Machine-learning estimates for possibly hypothetical materials.

## CaSrZn2Te4 (I-42m)
ML-r2SCAN+rVV10 results
directionally averaged lattice thermal conductivity κ_l at 300 K for a monoisotopic composition (Peierls–Boltzmann equation, r2SCAN): 0.78 W m⁻¹ K⁻¹

## Se in Al at 550 K
ML-r2SCAN meta-GGA results
GB segregation free energy: -0.91 eV